Approximate values from a learned model (not simulated directly).

With ML-r²SCAN+rVV10, we obtain for hexagonal ordered Si0.5Ge0.5S2 [P-6, No. 174] a mean lattice thermal conductivity with one isotope of each element at 300 K by the Boltzmann equation in r2SCAN of 7 W/(m K).
With ML-HSE, we obtain for Y on Sr's site in Sr2MgAs2 [Cmc21] (remark: further charges may be stable) a transition level above valence band (+1/0) of 1.8 eV.
Calculations on a film of WB2 on 3C-SiC(001) with ML-r²SCAN yield an interface energy of 2.1 J/m².
Calculations on V(110)/LiYF4(112) (scheelite structure) with ML-r²SCAN+rVV10 (remark: this method failed a lab check) yield a work of separation of 0.8 J/m².
With ML-r²SCAN, we obtain for a-Sn0.49Zn0.28W0.13In0.1O1.8 (remark: a learned potential made the glass) a static dielectric constant of 15.
With ML-r²SCAN+rVV10 with HSE06 band edges, we obtain for the Mg(10-10) [P63/mmc]/AlInP2(100) [P-4m2] [zincblende (110)] interface (remark: this method failed a lab check) an electron barrier of 1.0 eV.
With ML-r²SCAN+rVV10 with HSE06 band edges, we obtain for P-3m1 CaCd2Sb2(10-11) on I4/mmm KAgO(110) a valence offset (film less substrate) of 2.5 eV.
With ML-r²SCAN, we obtain for tetragonal Ag1 Cl3 H4 N1 [P-4m2, No. 115] a bulk modulus of 28 GPa.
With ML-r²SCAN, we obtain for the (20-21) surface of InAl2F9 [P321] an ionization energy of 9.7 eV.
With ML-r²SCAN, we obtain for a SbZr electrode on Al2O3, interfacial oxygen 4.5 nm⁻² (remark: a learned potential made the glass; this method failed a lab check) an effective work function of 4.2 eV.
Calculations on orthorhombic Ga6 V6 Zr1 [Imm2, No. 44] with ML-r²SCAN yield a predicted band gap of 0.0 eV.
Calculations on Co0.62P0.38 amorphous alloy with ML-r²SCAN (remark: a learned potential made the glass) yield a density of 7.2 g/cm³.